Surrogate-model predictions

Within surrogate r²SCAN+rVV10, the ScAlN2(110) [wurtzite (10-10)]/AlF3(11-20) interface is found to have a work of separation of 2.36 J/m².